Machine-learning estimates, not calculations

Calculations on LaSe(100) (Fm-3m) on top of K2SnCl6(100) (Fm-3m) with surrogate r2SCAN+rVV10 (remark: this method failed a lab check: work of separation) yield a work per unit area to separate the interface into two free surfaces of 0.9 J/m2. Calculations on I4/mcm Ni2B(101) on Pm-3m MgPd(100) with surrogate r2SCAN+rVV10 yield a work per unit area to separate the interface into two free surfaces of 3.6 J/m2. With surrogate r2SCAN+rVV10, we obtain for K2PtS2(011) (Immm) on top of AlInN2(100) (Pmc2_1) [wurtzite (11-20)] a work per unit area to separate the interface into two free surfaces of 0.7 J/m2. Calculations on LiBr(110) (Fm-3m) on top of Rh2O3(100) (Pbcn) with surrogate r2SCAN+rVV10 yield a work per unit area to separate the interface into two free surfaces of 1.1 J/m2. With surrogate r2SCAN+rVV10, we obtain for I41/amd HfSiO4(110) on P4/nmm SrHCl(001) a work per unit area to separate the interface into two free surfaces of 0.3 J/m2. With surrogate r2SCAN+rVV10, we obtain for PbClF(001) (P4/nmm) on top of ZnFe2O4(100) (Fd-3m) a work per unit area to separate the interface into two free surfaces of 1.1 J/m2. Calculations on InP(110) (F-43m) on top of CdGeAs2(110) (I-42d) with surrogate r2SCAN+rVV10 yield a work per unit area to separate the interface into two free surfaces of 1.5 J/m2. With surrogate r2SCAN+rVV10, we obtain for CoGa(111) (Pm-3m) on top of Ti2Se(100) (Pnnm) a work per unit area to separate the interface into two free surfaces of 3.9 J/m2. Calculations on NiSi(011) (Pnma) on top of TbAsO4(110) (I4_1/amd) with surrogate r2SCAN+rVV10 (remark: this method failed a lab check: work of separation) yield a work per unit area to separate the interface into two free surfaces of 1.3 J/m2. Calculations on Mo2C(111) (Pbcn) on top of CdO(100) (Fm-3m) with surrogate r2SCAN+rVV10 (remark: this method failed a lab check: work of separation) yield a work per unit area to separate the interface into two free surfaces of 2.5 J/m2. Calculations on ScNi2(100) (Fd-3m) on top of Ti3Se4(11-20) (P6_3/m) with surrogate r2SCAN+rVV10 yield a work per unit area to separate the interface into two free surfaces of 2 J/m2. With surrogate r2SCAN+rVV10, we obtain for BiVO4(010) (C2/c) on top of RbI(110) (Fm-3m) a work per unit area to separate the interface into two free surfaces of 0.3 J/m2.